1. RbBaP (P1): ML-r2SCAN meta-GGA static dielectric constant 15.0